Estimates, from a fitted model

For each compound: ML-estimated thermal conductivity [W/(m K)]; ML-estimated highest optical phonon frequency [cm-1]; ML-estimated Debye temperature [kelvins]; ML-estimated Youngs modulus [GPa]; ML-estimated enthalpy of formation ΔH_f [eV/atom]
O6SeTe | 9.2 959 365 93 -0.8
Ca4ErB3S10 | 1.38 889 327 61 -1.6
BaSc2S4 | 2.03 373 344 94 -2.3
Au2Ga10Er6O27 | 2.48 777 420 178 -2.6
CdBO2 | 3.76 1416 310 67 -2.0
W3ZrCs8Br24 | 0.52 239 115 16.0 -1.5
SnZnNa2Te4 | 0.65 217 153 23.3 -0.63
BaNi4As12 | 9.0 278 315 130 -0.34
TbSiTe3 | 1.09 464 171 39.2 -0.9
Eu3La3Bi5O15 | 1.42 589 270 101 -2.6
NbNiSn | 6.7 250 322 173 -0.29
cubic Ni3Hf3Ge4 (I-43d) | 5.8 298 354 212 -0.72
NiLa2Se4 | 1.02 238 239 81 -1.7
Mo2LaKO8 | 2.63 906 314 72 -2.6
LiBrO3 | 1.43 823 322 48.0 -0.74
Cu3MgAs7 | 2.13 306 283 83 -0.15
Y4O3 | 12.7 433 418 166 -2.7
AlO3F | 6.4 1021 558 114 -2.1
BiCsRb2H6 | 1.02 1607 150 17.5 -0.24
Pd0.9Cs0.1F4 | 2.11 662 231 35.3 -1.3
Zn0.5Ca0.5SnP2 | 2.96 360 288 59 -0.42
P5Al3 | 6.6 471 515 139 -0.56
CdSb4In4Se (R3m) | 3.23 199 194 53 -0.24
Hf0.97Zr0.03C0.97 | 34.6 517 568 444 -1.1